# A fitted model's guesses for known or invented materials (not simulated directly)

We ran ML-r²SCAN+rVV10 on SnS2 monolayer in contact with Pd(111) and found that its unrelaxed work of separation is 1.8 J/m².

We ran ML-r2SCAN meta-GGA on Sn2Al3ZnY3 (space group P-62m) and found that its estimated band gap is 0.0 eV.